{"compound": "ML Bi2Te3/Os (10-10) interface", "method": "ML-r2SCAN+rVV10", "unrelaxed work of adhesion [J/m2]": 3.21}
{"compound": "ThCr2Si2-type NdIr2Si2", "method": "ML-r²SCAN", "ωp [eV]": 4.40}